Surrogate-model predictions

formula; case; functional; result
theta-Al2O3; Ca on Al's site next to Se on O's site; ML-predicted HSE06; pair binding energy at total charge +2 2.1 eV
wurtzite GaN; nearest-neighbour pair of a single Mn interstitial and the Ga_i defect; ML-predicted HSE06; neutral complex dissociation energy 1.23 eV